Learned estimates of DFT results:

ML-r2SCAN+rVV10 gives amorphous Si84Hf16 oxide (remark: a learned potential made the glass) a density of 3.13 g/cm³.
ML-r2SCAN+rVV10 predicts that amorphous Sb51In23Te26 (remark: a learned potential made the glass) has a density of 6.19 g/cm³.
ML-r2SCAN+rVV10 gives amorphous Ga₅S₉Te₈₆ (remark: a learned potential made the glass) a density of 5.49 g/cm³.
ML-DFT-r2SCAN gives amorphous Fe₇₈Si₁₅Ta₇ (remark: a learned potential made the glass) a density of 8.16 g/cm³.
ML-DFT-r2SCAN predicts that amorphous Ga₁₅Ni₇₉Si₆ (remark: a learned potential made the glass) has a density of 8.60 g/cm³.
ML-DFT-r2SCAN predicts that amorphous Ni₁₅W₈₅ (remark: a learned potential made the glass) has a density of 16.65 g/cm³.
ML-r2SCAN+rVV10 gives amorphous Ta46La40Ge14 oxide (remark: a learned potential made the glass) a density of 6.90 g/cm³.
ML-DFT-r2SCAN predicts that amorphous B₂₀Co₅₆Fe₂₄ (remark: a learned potential made the glass) has a density of 8.05 g/cm³.
ML-r2SCAN+rVV10 gives amorphous La₀.₈₆W₀.₀₇P₀.₀₇O₁.₆₇₅ (remark: a learned potential made the glass) a density of 6.17 g/cm³.
ML-r2SCAN+rVV10 predicts that amorphous Ta₀.₅₇Hf₀.₃₆Y₀.₀₇O₂.₂₅ (remark: a learned potential made the glass) has a density of 8.17 g/cm³.
ML-r2SCAN+rVV10 gives amorphous In₀.₇Sn₀.₂₃Zn₀.₀₇O₁.₅₈ (remark: a learned potential made the glass) a density of 6.77 g/cm³.
ML-r2SCAN+rVV10 gives amorphous Si₀.₉₇Al₀.₀₃OxNy (N/(N+O) = 0.71) (remark: a learned potential made the glass) a density of 2.90 g/cm³.
ML-DFT-r2SCAN predicts that amorphous Co81Ni13Al3Hf3 (remark: a learned potential made the glass) has a density of 9.07 g/cm³.
ML-r2SCAN+rVV10 gives amorphous Ta62La20Si18 oxide (remark: a learned potential made the glass) a density of 6.58 g/cm³.
ML-r2SCAN+rVV10 gives amorphous Ge67Se26Te7 (remark: a learned potential made the glass) a density of 5.06 g/cm³.
ML-r2SCAN+rVV10 predicts that amorphous Se₀.₈Zn₀.₂ (remark: a learned potential made the glass) has a density of 4.46 g/cm³.
ML-r2SCAN+rVV10 predicts that amorphous Si₀.₆₉Ta₀.₃₁O₂.₁₅₅ (remark: a learned potential made the glass) has a density of 3.91 g/cm³.
ML-r2SCAN+rVV10 predicts that amorphous As28Se72 (remark: a learned potential made the glass) has a density of 4.35 g/cm³.
ML-r2SCAN+rVV10 gives amorphous B₀.₅₅Ti₀.₃₈Ta₀.₀₇O₁.₇₆ (remark: a learned potential made the glass) a density of 3.26 g/cm³.
ML-r2SCAN+rVV10 predicts that amorphous Si₀.₆₁B₀.₁₉Ge₀.₁₁Zr₀.₀₉O₁.₉₀₅ (remark: a learned potential made the glass) has a density of 2.55 g/cm³.
ML-r2SCAN+rVV10 gives amorphous Nb₀.₉₄Sr₀.₀₆OxNy (N/(N+O) = 0.33) (remark: a learned potential made the glass) a density of 4.85 g/cm³.
ML-r2SCAN+rVV10 predicts that amorphous Si₀.₉La₀.₁OxNy (N/(N+O) = 0.74) (remark: a learned potential made the glass) has a density of 3.40 g/cm³.
ML-DFT-r2SCAN predicts that amorphous B₆Cu₇₉Ni₁₀W₅ (remark: a learned potential made the glass) has a density of 9.44 g/cm³.
ML-r2SCAN+rVV10 predicts that amorphous Si₀.₆₈Hf₀.₁₆Ba₀.₀₉W₀.₀₇O₁.₉₈ (remark: a learned potential made the glass) has a density of 3.89 g/cm³.